Values estimated by a neural network for materials that may not exist (not calculations).

Within ML-r2SCAN meta-GGA, PbTi₂SnO₆ (R3m) is found to have an electron mass (along c) of 2.26 m_e.

NaZnBO3 (C2/c) was studied in ML-r2SCAN meta-GGA, where its predicted gap slope with log volume equals -3.43 eV.

Within ML-r2SCAN+rVV10, a tetragonal ZnCN₂(110)/cubic AlP(110) stack is found to have an interface dipole of -0.10 eV.

Within ML-r2SCAN+rVV10 and r2SCAN, CsHoGeS₄ (P2₁2₁2₁) is found to have an electron Frohlich coupling of 3.61.

Se2Fe2O7 (C2/m) was studied in ML-r2SCAN+U, where its elastic constant (C66) equals 21.8 GPa.

Within ML-r2SCAN+rVV10 shifted to the HSE06 gap, C18H19N (C2) is found to have a direct absorption at 589 nm of 0.0 per μm.

ErRuSbO₆ (P3̄1c) was studied in ML-r2SCAN+U and HSE06, where its strongest infrared line's intensity equals 2883 km/mol.

Within ML-r2SCAN with HSE06's shift, amorphous Sr₂₇.₈Al₅.₂Ti₅.₂Hf₅.₂O₅₆.₅ (remark: a learned potential made the glass; this method failed a lab check) is found to have a refractive index at 633 nm of 1.852.

Na₂Zn₃(PO₄)₂(OH)₂ (C2/m) was studied in ML-r2SCAN+U and HSE06, where its total infrared intensity equals 10488 km/mol.

Rh₂FeIn (Fm3̄m) was studied in ML-r2SCAN meta-GGA, where its resistivity times mean free path equals 13.7 ×10⁻¹⁶ Ω m².

YSrPt (R3m) was studied in ML-r2SCAN meta-GGA, where its elastic constant (C33) equals 36 GPa.

La₃Mn₂Al₂V₂Fe₅ (Cmmm) was studied in ML-r2SCAN meta-GGA, where its reflectance (633 nm) equals 55.7 %.